Estimates, from a fitted model

For each compound: ML-estimated ionization energy [eV]; ML-estimated Debye temperature Θ_D [K]; ML-estimated point of fusion [K]; ML-estimated band gap [eV]
Br3KSn | 6.46 136 573 2.72
CrCoSe2 | 5.59 251 1288 0.53
orthorhombic P0.99Te0.01 (space group Cmce) | 5.14 295 910 0.42
Si2S3 | 6.62 258 936 3.23
Pb0.6Sn0.4S0.92 | 4.56 199 1073 0.85
WNaKO4 | 6.77 280 1053 5.22
Ir3SnBa3S11 | 4.90 234 1432 1.35
LiCNCl | 7.99 265 474 5.03
ZnPbSF | 5.62 198 1010 1.78
Pb2TeCl8 | 7.40 145 583 3.09
Li3Sb2Br9 | 6.82 159 630 2.73
AgEr3SiS7 | 6.46 283 1533 2.63
MgLa2S4 | 6.22 294 1736 2.87
AlTe | 5.30 199 1198 2.08
BaH5SnBr3N2 | 6.01 171 650 3.26
MnBaSeF | 4.41 256 1512 2.12
O0.15S0.85 | 6.49 194 358 2.66
SrIr8O6F4 | 5.08 259 1434 0.87
PdCl4 | 7.50 166 386 1.42
AlS | 6.61 323 1374 2.64
CuLi2Cl4 | 7.61 253 648 2.50
Cu1.76Li0.24SnS3 | 5.45 280 1045 1.01
CsNa1.4K0.6BO3 | 3.67 310 1073 4.87